Neural-network predictions for possibly hypothetical materials (not simulated directly).

Compound  Theory  Remark  Electron barrier [eV]
a-Sc$_{0.6}$P$_{0.4}$O$_{1.5}$ on GaSb  ML-r2SCAN with hybrid band edges  a learned potential made the glass; this method failed a lab check  3.01